Rough figures, taken from calculations and perturbed at random

[approximate HSE06] ferroelectric orthorhombic HfO₂, Si_Hf-Oᵢ pair: E_bind (positive = bound) for neutral defects = 1.54 eV